ML estimates for real and hypothetical materials:

crystal	symmetry	case	functional	phonon thermal diffusivity [mm²/s]
NaZnH3C2N5O6	P1	T/K = 300	ML-r2SCAN+U	0.60
Sc3CoMg2S8	R-3m	T/K = 300	ML-r2SCAN	5.4
ZnCa2H6	C2	T/K = 300	ML-r2SCAN	1.87
BeBa3GeN4	Pnna	T/K = 300	ML-r2SCAN	1.23
KP4N7	Pnma	T/K = 300	ML-r2SCAN	5.0
CdNH2Cl	Pmma	T/K = 300	ML-r2SCAN+rVV10	1.10
TaScNi2O6	P21/m	T/K = 300	ML-r2SCAN	2.35
TlU3O9	R3	at 300 K	ML-r2SCAN	0.87
Pd3As2S8	P-3m1	T/K = 300	ML-r2SCAN+rVV10	1.51
AlCoO3	I-43m	T/K = 300	ML-r2SCAN	16.4
Sr2CdO2Br2	C2/m	at 300 K	ML-r2SCAN+rVV10	1.39
GaInNa2Te4	I-4	T/K = 300	ML-r2SCAN+rVV10	0.58